Machine-learning estimates, not calculations

When C on N's site next to Se on N's site in wurtzite GaN is calculated with estimated HSE06 (remark: shallow levels aren't counted), the +1/0 charge-state transition energy above the VBM is 0.56 eV.
We ran surrogate HSE06 on the 1NN complex of La on the B sublattice with a single Ga atom replacing B in bulk hexagonal BN (remark: shallow levels aren't counted) and found that its position of the +2/+1 level above the VBM is 0.59 eV.
When a complex of one Te atom in place of a host O atom and a single Fe interstitial at nearest-neighbour separation in litharge-type SnO is calculated with ML-HSE06 (remark: shallow levels aren't counted), the thermodynamic +2/+1 level above the valence band is 0.52 eV.
When Sr on Al's site next to interstitial vanadium (V, which isn't a vacancy) in θ-Al2O3 (space group C2/m) is calculated with ML-predicted DFT-HSE06 (remark: shallow levels aren't counted), the acceptor level (0/−1) above Ev is 5.63 eV.
When La on Si's site next to Zn on C's site in 4H-SiC (space group P63mc) is calculated with ML-HSE06 (remark: shallow levels aren't counted), the -1/-2 level, VBM-referenced is 2.21 eV.
We ran ML-predicted HSE06 on the nearest-neighbour pair of the Ag_Zr substitutional defect and C occupying one O site in monoclinic ZrO2 (remark: shallow levels aren't counted) and found that its transition level for -1/-2 relative to the VBM is 3.74 eV.
We ran ML-HSE06 on a complex of Be on the In sublattice and B substituting for In at nearest-neighbour separation in cubic In2O3 (remark: shallow levels aren't counted) and found that its +1/0 level, VBM-referenced is 1.09 eV.
We ran ML-predicted HSE06 on the nearest-neighbour pair of the Zn_Hf substitutional defect and Nb on the Hf sublattice in hafnon, HfSiO4 (remark: shallow levels aren't counted) and found that its ε(0/-1) referenced to the valence band edge is 0.95 eV.
When interstitial H next to interstitial Ni in diamond cubic Si is calculated with ML-predicted HSE06 (remark: shallow levels aren't counted), the transition level for +1/-1 relative to the VBM is 0.63 eV.
We ran surrogate HSE06 on a single Sr atom replacing Sc and a single Zr atom replacing Sc side by side in cubic Sc2O3 (space group Ia-3) (remark: shallow levels aren't counted) and found that its thermodynamic +2/+1 level above the valence band is 0.33 eV.
We ran ML-estimated HSE06 on a complex of W replacing a La atom and a C interstitial in hexagonal La2O3 (space group P-3m1) (remark: shallow levels aren't counted) and found that its E(-3/-4) − E_VBM is 5.18 eV.
We ran ML-predicted HSE06 on a complex of an Al atom occupying a Cd site and a C interstitial in zinc-blende CdTe (space group F-43m) (remark: shallow levels aren't counted) and found that its energy of the +3/+1 transition above the valence band top is 0.05 eV.
When Ba on W's site next to S on Se's site in bulk 2H-WSe2 is calculated with ML-predicted HSE06 (remark: shallow levels aren't counted), the (-1/-2) level measured from the valence band maximum is 0.89 eV.
When a complex of As at a site normally held by Al and N at an interstitial site at nearest-neighbour separation in wurtzite AlN is calculated with ML-HSE06 (remark: shallow levels aren't counted), the +2/+1 level relative to the VBM is 0.88 eV.
We ran surrogate HSE06 on a nearest-neighbor pair of substitutional magnesium on the hafnium sublattice and copper in place of one hafnium atom in monoclinic HfO2 (remark: shallow levels aren't counted) and found that its thermodynamic charge transition level (0/-1) from the valence band is 0.89 eV.
We ran ML-predicted HSE06 on the 1NN complex of the Li interstitial with the P-on-Si substitution in α-quartz SiO2 (space group P3221) (remark: shallow levels aren't counted) and found that its ε(+2/0) above the valence band maximum is 4.31 eV.
We ran ML-estimated HSE06 on the first-neighbour pair formed by the Sc-on-Si substitution and Ca occupying one Si site in orthorhombic Si2N2O (remark: shallow levels aren't counted) and found that its 0/-1 level relative to the VBM is 1.4 eV.
We ran estimated HSE06 on As replacing a Ge atom paired with P substituting for O in rutile GeO2 (space group P42/mnm) (remark: shallow levels aren't counted) and found that its E(+1/0) − E_VBM is 1.64 eV.
When Mg on Hf's site next to P on Hf's site in HfZrO4 (space group Pc) (an ordered alloy) is calculated with estimated HSE06 (remark: shallow levels aren't counted), the -1/-3 ionization level above the VBM is 4.54 eV.
When a nearest-neighbor pair of interstitial lithium and interstitial fluorine in beta-Ga2O3 (space group C2/m) is calculated with ML-estimated HSE06 (remark: shallow levels aren't counted), the transition level above valence band (+2/+1) is 0.21 eV.
When one F atom in place of a host O atom as a nearest neighbour of the Cu interstitial in cubic Y2O3 is calculated with ML-predicted HSE06 (remark: shallow levels aren't counted), the E(0/-2) − E_VBM is 5.25 eV.
When P on Si's site next to Pt on Ge's site in zinc-blende SiGe (space group F-43m) (an ordered alloy) is calculated with ML-estimated HSE06 (remark: shallow levels aren't counted), the +1/0 ionization level above the VBM is 0.35 eV.
When the Zr_Ce-C_i complex in ceria (CeO2) (space group Fm-3m) is calculated with estimated HSE06 (remark: shallow levels aren't counted), the transition level for -1/-2 relative to the VBM is 3.1 eV.
We ran ML-predicted HSE06 on sodium at a silicon site paired with a V_Zr vacancy in zircon, ZrSiO4 (remark: shallow levels aren't counted) and found that its transition level for -1/-3 relative to the VBM is 2.11 eV.
We ran ML-estimated HSE06 on N on the O site beside Hf at a Sn site in tetragonal rutile SnO2 (remark: shallow levels aren't counted) and found that its transition level above valence band (0/-1) is 2.42 eV.
We ran estimated HSE06 on a Lu_Ti substitution beside a Ge atom occupying a Ti site in anatase TiO2 (space group I41/amd) (remark: shallow levels aren't counted) and found that its (0/-1) level measured from the valence band maximum is 0.99 eV.
When Ca on B's site next to P on B's site in cubic BAs (space group F-43m) is calculated with surrogate HSE06 (remark: shallow levels aren't counted), the 0/-1 ionization level above the VBM is 1.65 eV.
We ran surrogate HSE06 on titanium on the zinc site next to the gallium vacancy in crystalline InGaZnO4, with Ga and Zn ordered in rows (remark: shallow levels aren't counted) and found that its position of the +2/0 level above the VBM is 0.91 eV.
We ran ML-predicted HSE06 on Mg substituting for Mo immediately neighbouring the B-on-Mo substitution in 2H-MoS2 (space group P63/mmc) (remark: shallow levels aren't counted) and found that its transition level above valence band (-2/-3) is 1.12 eV.
When a single Ge atom replacing Al next to an interstitial Li atom in rhombohedral LaAlO3 is calculated with surrogate HSE06 (remark: shallow levels aren't counted), the transition level for +1/0 relative to the VBM is 5.17 eV.
We ran ML-predicted HSE06 on the nearest-neighbour pair of Zr on the Mg sublattice and As occupying one Mg site in MgO (space group Fm-3m) (remark: shallow levels aren't counted) and found that its E(-1/-2) − E_VBM is 6.35 eV.
We ran estimated HSE06 on Ba on Be's site next to N on O's site in wurtzite BeO (remark: shallow levels aren't counted) and found that its ε(+3/+2) above the valence band maximum is 0.52 eV.